These calculated values have been blurred a little, so none is exact.

We report the approximate HSE06+SOC CBO (second layer relative to the first layer) for the junction between Al$_{0.375}$Ga$_{0.625}$As$_{0.6875}$P$_{0.3125}$ and GaAs, strained to GaAs (110) as -0.61 eV.
We consider the junction between Al$_{x}$Ga$_{1-x}$Sb (x = 0.125) and CdSe, strained to Al$_{0.125}$Ga$_{0.875}$Sb (110) (remark: this method failed a lab check: barrier for electrons), for which the approximate HSE06+SOC CBO (second layer relative to the first layer) is -0.81 eV.
If approximate HSE06+SOC is used for In0.4375Ga0.5625As0.3125Sb0.6875/Hg0.25Zn0.75Te on GaSb(110) (remark: this method failed a lab check: barrier for electrons), the resulting CBO (second layer relative to the first layer) is 0.7 eV.
Note on the junction between BaSnO$_{3}$ and YLuO$_{3}$, strained to LaScO$_{3}$ (001) (remark: this method failed a lab check: barrier for electrons): CBO (second layer relative to the first layer) with approximate dielectric-dependent hybrid+SOC is about 4.1 eV.
Here the CBO (second layer relative to the first layer) for the junction between In$_{x}$Ga$_{1-x}$Sb (x = 0.375) and AlSb, strained to In$_{0.3125}$Al$_{0.6875}$Sb (001) is given by approximate HSE06+SOC as 0.71 eV.
Applied to the junction between In$_{0.375}$Ga$_{0.625}$As$_{0.4375}$P$_{0.5625}$ and In$_{0.3125}$Al$_{0.3125}$Ga$_{0.375}$As, strained to InP (001), approximate HSE06+SOC gives the CBO (second layer relative to the first layer) as -0.20 eV.
Approximate HSE06+SOC CBO (second layer relative to the first layer) for the junction between In$_{x}$Al$_{1-x}$As (x = 0.6875) and In$_{0.8125}$Al$_{0.1875}$As$_{0.9375}$P$_{0.0625}$, strained to In$_{0.8125}$Ga$_{0.1875}$As (110): about -0.17 eV.
With approximate dielectric-dependent hybrid+SOC, the CBO (second layer relative to the first layer) for the junction between SrTiO$_{3}$ and La$_{0.5}$Y$_{0.5}$Al$_{0.25}$In$_{0.75}$O$_{3}$, strained to SrTiO$_{3}$ (001) (remark: this method failed a lab check: barrier for electrons) is 2.01 eV.
The approximate HSE06+SOC CBO (second layer relative to the first layer) for the junction between Zn$_{0.0625}$Mg$_{0.9375}$S$_{0.875}$Se$_{0.125}$ and Hg$_{0.25}$Zn$_{0.75}$S$_{0.125}$Se$_{0.875}$, strained to GaAs (001) is about -1.3 eV.
Approximate HSE06+SOC predicts the CBO (second layer relative to the first layer) for the junction between Al$_{x}$Ga$_{1-x}$As (x = 0.625) and AlAs$_{1-x}$P$_{x}$ (x = 0.625), strained to AlAs$_{0.6875}$P$_{0.3125}$ (001) to be about -0.39 eV.
Within the approximate HSE06+SOC approximation, the CBO (second layer relative to the first layer) for InAs0.1875P0.8125/InAs0.4375P0.5625 on InP(001) takes the value 0.0 eV.
According to approximate dielectric-dependent hybrid+SOC, the CBO (second layer relative to the first layer) for the BiSc₀.₂₅Al₀.₇₅O₃–LaSc₀.₇₅Al₀.₂₅O₃ heterointerface (substrate: SrTiO₃(001)) (remark: this method failed a lab check: barrier for electrons) equals about 2.5 eV.
For a system consisting of the junction between Ge$_{1-x}$Sn$_{x}$ (x = 0.03125) and In$_{0.4375}$Al$_{0.5625}$As$_{0.375}$P$_{0.625}$, strained to Ge (110) (remark: this method failed a lab check: barrier for electrons), the approximate HSE06+SOC CBO (second layer relative to the first layer) is 0.2 eV.
